Neural-network predictions for real and hypothetical materials (not calculations).

Calculations on the (11-23) Ba2Hf8As9P3O48 surface [R-3c, #167] with ML-r2SCAN yield a predicted surface gap of 3.37 eV.
Calculations on P-3m1 SnSe2(0001) on P63mc CdS(11-20) with ML-r2SCAN+rVV10 yield a shortest interatomic distance across the interface of 3.23 Å.
With ML-r2SCAN, we obtain for langasite-type Ba3Ga3TaSi2O14 a maximum shear piezoelectric response d_shear of 10.1 pC/N.
Calculations on La2PdZn4Ga3 [P-4m2] with ML-r2SCAN yield an elastic anisotropy (universal index) of 0.41.
Calculations on ordered Hf0.5Zr1.5Sb [P-4m2, #115] with ML-r2SCAN yield a ρλ along the worst axis of 32.6 ×10⁻¹⁶ Ω m².
Calculations on an antimony antisite on the silicon site in Si3Sb4 [P-43m, #215] (in the growth that favours it most) with ML-r2SCAN with HSE06 band edges (remark: further charges may be stable) yield a formation energy in the 0 charge state with the Fermi level at the valence band maximum of 0.87 eV.
With ML-r2SCAN, we obtain for YVS3 [Pnma, #62] a single-crystal elastic constant C11 of 137 GPa.
With ML-r2SCAN, we obtain for BaLa2Ge6 [P6/mmm, #191] an elastic anisotropy (universal index) of 4.6.